Surrogate-model predictions

estimated HSE06 gives In substituting for Zr complexed with C substituting for Zr in monoclinic ZrO2 (remark: shallow levels aren't counted) a transition level below conduction band (+1/0) of 4.41 eV.
ML-HSE06 gives Fe on Ga's site next to Hf on Ga's site in wurtzite GaN (space group P63mc) a binding energy (positive if they attract) (Fe_Ga(-1) + Hf_Ga(+1) → Fe_Ga–Hf_Ga(0)) of 0.7 eV.
surrogate HSE06 predicts that a Hf vacancy complexed with La substituting for Hf in m-HfO2 (remark: shallow levels aren't counted) has a transition level above valence band (0/-1) of 1.12 eV.
surrogate HSE06 predicts that Te on Si's site next to interstitial Mn in diamond cubic Si (space group Fd-3m) (remark: shallow levels aren't counted) has a transition level above valence band (+2/+1) of 0.3 eV.